ML-r2SCAN meta-GGA predicts that Ti3SiC2/CdTe(001) has an interface energy of -0.87 J/m².
ML-r2SCAN meta-GGA predicts that ZrSi on O-terminated diamond(110) has an interface energy of -2.83 J/m².
ML-r2SCAN meta-GGA gives HfIr3/O-terminated diamond(110) an interface energy of 0.44 J/m².
ML-r2SCAN meta-GGA predicts that Sc2Sb/Cd2SeTe(110) has an interface energy of -0.88 J/m².
ML-r2SCAN meta-GGA gives NbSn2/6H-SiC(000-1) an interface energy of 1.75 J/m².
ML-r2SCAN meta-GGA predicts that VGe2/AlGaAs2(001) has an interface energy of 1.15 J/m².
ML-r2SCAN meta-GGA predicts that ReB2/c-BN(001) has an interface energy of 4.85 J/m².
ML-r2SCAN meta-GGA predicts that TiSi2/InAs(110) has an interface energy of 1.12 J/m².